These calculated values have been blurred a little, so none is exact.

Evaluating the migration barrier (in all three dimensions) for the Ru–vacancy pair moving on the W sublattice in bcc wolfram with approximate r²SCAN gives 1.6 eV.
For Au interstitial migration in bulk 2H-tungsten(IV) selenide (q = +1) (remark: r2SCAN's barrier changed by -0.12 eV from the smaller supercell to the larger, so it may not be converged in the cell's size), the approximate r²SCAN migration barrier (within the (0 0 1) plane) is about 0.31 eV.
Estimated migration barrier (within the (0 0 1) plane) for Sb interstitial migration in wurtzite zinc monoxide (q = +3) (remark: In r2SCAN a form with the displaced host atom further from the guest, or the host further rearranged, lies up to 0.3 eV below the lowest compact form) (approximate r²SCAN): 0.79 eV.
Our approximate r²SCAN estimate of the migration barrier (in all three dimensions) for O interstitial migration in zinc-blende aluminium arsenide (q = 0) (remark: The program warned of excitonic_instability at the lowest form or on the highest hop, so an electronic state may not be the lowest) is 1.7 eV.
The approximate r²SCAN value of the migration barrier (in all three dimensions) for Fe interstitial migration in anatase titanium(IV) oxide (q = +3, unpaired electrons: 5) is about 1.06 eV.
For Au migration by the interstitial mechanism in Sc2O3 (Ia-3, bixbyite, charge +1), we find the approximate HSE migration barrier (in all three dimensions) to be about 1.3 eV.
With exchange and correlation described by approximate HSE, the migration barrier (in all three dimensions) for the Fe–vacancy pair moving on the Al sublattice in zinc-blende aluminium arsenide (q = -3, unpaired electrons: 5) is 1.42 eV.
Approximate r²SCAN puts the migration barrier (in all three dimensions) for the Si–vacancy pair moving on the Rh sublattice in fcc metallic rhodium at 0.96 eV.
For the migration barrier (within the (0 0 1) plane) for Na migration by the vacancy mechanism in BeO (P63mc, wurtzite, on Be's site, paired with a vacancy of Be, charge -3) (remark: The guest and the vacancy have formal charges of one sign, so they may repel, and be kept together only by the definition), the approximate HSE value is about 1.87 eV.
The approximate HSE data give the migration barrier (in all three dimensions) for Ru interstitial migration in bixbyite indium sesquioxide (q = +2) (remark: At the highest saddle the closed shell isn't the lowest electronic state; If the spin changes on the way, to 2 unpaired electrons, the barrier in r2SCAN could be as low as 2.16 eV) as about 2.79 eV.
